# Learned estimates of DFT results for possibly hypothetical materials (not calculations)

At the ML-r²SCAN+U and HSE06 level, Se3O5F (P-1) shows a static relative permittivity of 12.

According to ML-r2SCAN meta-GGA, the (110) face of tetragonal Ta2CoGe (P4_2/nbc) has a workfunction of 4.2 eV.

At the ML-r²SCAN+rVV10 level, SiO2–Al2O3–TiO2–B2O3 glass (72.1 mol% SiO2, 11 mol% Al2O3, 11.6 mol% TiO2, 5.2 mol% B2O3) (remark: a learned potential made the glass) shows a mass density ρ_m of 2.4 g/cm^3.

At the ML-HSE06 hybrid DFT level, NbW14Mo (Cmmm) shows an estimated bandgap energy of 0.0 eV.

At the ML-r2SCAN meta-GGA level, Mo3Nb on amorphous SiO2 (remark: a learned potential made the glass; this method failed a lab check) shows an effective metal work function of 4.0 eV.

According to ML-r²SCAN+rVV10, SrSi2As2Pd7 (P-6m2) has a bulk elastic modulus of 140 GPa.

At the ML-r²SCAN+rVV10 level, monolayer GaS on NiSi2(111) shows a work of adhesion W_adh for rigid separation of 0.3 J/m².

At the ML-DD-r²SCANH with spin-orbit coupling level, MgHg2Te3 (P31m) shows an estimated bandgap energy of 0.7 eV.

According to ML-r²SCAN+rVV10, 1L SnSe2 on an Y (0001) electrode has a work of adhesion W_adh for rigid separation of 7.4 J/m².

According to ML-r2SCAN meta-GGA, a dilute solid solution of silicon in A15 tungsten has a solution energy E_sol (elemental solute reference) of 0.2 eV.

At the ML-r²SCAN with HSE06's shift level, Si0.69B0.31O1.12N0.48 glass (remark: a learned potential made the glass; this method failed a lab check) shows an estimated E_g (Tauc) of 5.5 eV.

At the ML-r2SCAN meta-GGA level, rhombohedral Mn5Ni8Sn3 (R-3m) shows a bulk elastic modulus of 152 GPa.

According to ML-r²SCAN+rVV10, orthorhombic H10C11Se2O3 (Amm2) has a hole eff. mass of 3 m_e.

At the ML-r²SCAN+rVV10 with HSE06 band edges level, KNdTe2 (10-11) [R-3m] covered by TiAlN2 (001) [P4/mmm] [rock salt (100)] (remark: this method failed a lab check; 4f levels left out) shows a Schottky barrier to the conduction band of 0.2 eV.

According to ML-HSE06 hybrid DFT, hexagonal Na3Sr3GaSb4 (P6_3mc) has an electronic part of the relative permittivity (ε_el) of 8.

At the ML-r²SCAN+rVV10 level, the Sr-terminated cubic perovskite-structured SrVO3 (001)/Ir (111) interface (remark: this method failed a lab check) shows a work of separation (WoS) of 1.3 J/m².

According to ML-r2SCAN meta-GGA, La3Ti4Si8Mo2Ir4 (P-3m1) has an unscreened plasma frequency of 2.2 eV.

At the ML-r2SCAN meta-GGA level, cubic MgBe3Ga2Br4 (Pm-3m) shows a modulus of rigidity (G) of 14 GPa.

According to ML-r2SCAN meta-GGA, Au74Zn14Zr7B5 glass (at.%) (remark: a learned potential made the glass; the modulus is about 15% above a fully relaxed glass's) has an elastic modulus (E) of 73 GPa.

According to ML-r2SCAN meta-GGA, the (0001) face of trigonal Mg6IrAg2 (P-3m1) has a specific surface energy of 0.8 J/m².

According to ML-r²SCAN+U, monoclinic CrCo2B2MoO12 (P2/m) has an estimated bandgap energy of 0.8 eV.

At the ML-r2SCAN meta-GGA level, an amorphous SiO2/HfO2 stack with an oxide layer whose cations are 50% barium and 50% gallium (remark: a learned potential made the glass; this method failed a lab check; the HfO2 is largely crystalline) shows a threshold voltage shift of -0.75 V.

According to ML-r2SCAN meta-GGA, hexagonal Sc3Fe3GaSi2 (P-62m) has an estimated bandgap energy of 0.0 eV.

At the ML-r²SCAN+rVV10 level, As47Sb22S31 glass (at.%) (remark: a learned potential made the glass) shows a mass density ρ_m of 4.4 g/cm^3.

According to ML-r²SCAN+rVV10, the Si-terminated FeSi-structured CoSi (111)/Pd (111) interface (remark: this method failed a lab check) has a work of separation (WoS) of 3.9 J/m².

According to ML-r²SCAN+U+rVV10, orthorhombic titanium oxybromide (Pmmn) (remark: without LO-TO splitting) has a top zone-centre optical mode of 587 cm-1.

According to ML-r2SCAN meta-GGA, monoclinic CsBa3Sr12Ca6 (C2/m) has an estimated bandgap energy of 0.0 eV.

According to ML-r²SCAN with HSE06 band edges, the TiRu/Si (110) contact, with Sn segregated at the interface (remark: this method failed a lab check) has a Schottky barrier to the conduction band of 0.4 eV.

At the ML-r2SCAN meta-GGA level, Ga2Rh3Si (P4/nmm) shows a ρ(300 K) of 14 μΩ-cm.

According to ML-r2SCAN meta-GGA, the (110) face of monoclinic NaTlBe2F6 (C2/c) has an ionisation energy of 7.6 eV.

According to an ML model of a dielectric-dependent hybrid+SOC, PbHf0.75Sn0.25O3/SrSnO3 on BiYO3(001) (remark: this method failed a lab check) has an E_v(PbHf0.75Sn0.25O3) - E_v(SrSnO3) of 1.1 eV.

At the ML-r²SCAN+rVV10 level, amorphous Sn54In36S10 oxide (remark: a learned potential made the glass) shows an E_form of -1.8 eV atom⁻¹.